Hf3ZrO8 (P-1), interstitial Ag by ML-r2SCAN, against HSE06's band edges => distance of the deepest charge transition level from the closer band edge 1.52 eV